Bi2O3 [C2/c], (010) slab
functional: ML-DFT-r2SCAN
surface energy: 0.26 J/m^2

Cr2Co3Ir3 [P-6m2], (10-11) slab
functional: ML-DFT-PBEsol
surface energy: 3.21 J/m^2

La5Sn3Br [P6_3/mcm], (0001) slab
functional: ML-DFT-r2SCAN
surface energy: 0.70 J/m^2

SrZrO3 [R-3c], (11-26) slab
functional: ML-DFT-r2SCAN
surface energy: 1.39 J/m^2

SrAc3Al4O12 [Im-3m], (411) slab
functional: ML-DFT-r2SCAN
surface energy: 1.52 J/m^2

RuP [Pm-3m], (110) surface
functional: ML-DFT-r2SCAN
surface energy: 0.65 J/m^2

K3InSb2 [Ibam], (021) slab
functional: ML-r2SCAN+rVV10
surface energy: 0.33 J/m^2

Ta2Mo [P4/mmm], (110) slab
functional: ML-DFT-r2SCAN
surface energy: 2.76 J/m^2